Values estimated by a neural network for possibly hypothetical materials (not first-principles results).

1. Be6SeS5 (C2/m), B on S's site: ML-r2SCAN with HSE06 band edges (remark: further charges may be stable) acceptor ionization energy (0/-1) 1.25 eV
2. Nb₁₁WB₁₂(110) surface (Imm2, no. 44): ML-r²SCAN work function Φ 4.18 eV